* I-42d CuGaTe2(110) on P63/mmc WSe2(0001): ML-r2SCAN+rVV10 with HSE06 band edges valence offset (film less substrate) 0.1 eV
* Zr-Ni-Co compound ZrNi2Co3 in Cmmm: ML-DFT (r2SCAN) shear modulus 76 GPa